| crystal | symmetry | method | predicted band gap [eV] |
|---|---|---|---|
| Zn2I3Br | #25 | ML-HSE06+D3 | 3.30 |
| Sr6NbCoCu2O11 | P-1 | ML-HSE06 | 2.48 |
| NiBi7Ti6O24 | #1 | ML-HSE06 | 1.84 |
| C11H12BrN3O | #2 | ML-HSE06 | 3.82 |
| AlPSe4 | #82 | ML-GW (G0W0@r2SCAN) | 3.08 |
| Fr2PdCl5 | #123 | ML-HSE06 | 1.15 |
| zinc sulfate | #15 | ML-DD-r2SCANH with spin-orbit coupling | 8.89 |
| Mn2Si2BiAs3 | #5 | ML-HSE06 | 0.00 |
| Ga4Bi3As | #121 | ML-HSE06 | 0.00 |
| ReSi23O48 | #1 | ML-HSE06 | 2.60 |
| Ba2(O2)F2 | #12 | ML-HSE06 | 5.00 |
| AlAsSe3 | #36 | ML-HSE06 | 1.78 |
| Mg14Al14Cd2Ge14Te8Se | #2 | ML-HSE06 | 1.02 |
| TlSnAsP2 | Pmma | ML-HSE06 | 0.00 |
| PbTi3O7 | #148 | ML-GW (G0W0@r2SCAN) | 3.68 |
| LaCu2GeP | #71 | ML-HSE06 | 0.00 |
| La2RuIrC | #123 | ML-HSE06 | 0.00 |
| NbRuBi | #216 | ML-G0W0 with spin-orbit coupling | 0.58 |
| Ra3Sr9Zr4Sn8O36 | I4mm | ML-DD-RSH-CAM with spin-orbit coupling | 5.77 |
| BaBe2(NH3)2F6 | #147 | ML-HSE06 | 8.80 |
| LiCoGe | #216 | ML-HSE06 | 0.00 |
| V5SbO15 | #182 | ML-DD-r2SCANH with spin-orbit coupling | 4.10 |
| Tl3I2Br | #71 | ML-HSE06 | 2.62 |
| MgZnBe4N4 | #164 | ML-HSE06 | 4.21 |